At the ML-r2SCAN meta-GGA level, the Ga5Cd4 (1 1 0) surface [I4/mmm] shows a work function Φ of 4.09 eV.